At the ML-r²SCAN+rVV10 shifted to the HSE06 gap level, Sr₃TaSb₃WO₄ (P1̄) shows a refractive index at 589 nm (along c) of 3.0.
At the ML-r²SCAN shifted to the HSE06 gap level, PbScIO₆ (P3̄1c) shows a refractive index at 589 nm (along c) of 2.1.
According to ML-r²SCAN shifted to the HSE06 gap, BaVO₃Br (Ibam) has a refractive index at 589 nm (along c) of 2.1.
At the ML-r²SCAN shifted to the HSE06 gap level, Rb₂F₂S (C2/m) shows a refractive index at 589 nm (along c) of 1.7.
At the ML-r²SCAN+U shifted to the HSE06 gap level, SrGeWO₅ (C2/c) shows a refractive index at 589 nm (along c) of 2.0.
At the ML-r²SCAN+rVV10 shifted to the HSE06 gap level, cadmium bismuth oxide (Cd₂Bi₁₀O₁₇) (Cm) shows a refractive index at 589 nm (along c) of 2.4.
According to ML-r²SCAN+rVV10 shifted to the HSE06 gap, LiCa₂La₃SnP₄ (C2/c) has a refractive index at 589 nm (along c) of 3.6.
According to ML-r²SCAN+rVV10 shifted to the HSE06 gap, C₉H₉Br₃ (P1̄) has a refractive index at 589 nm (along c) of 1.9.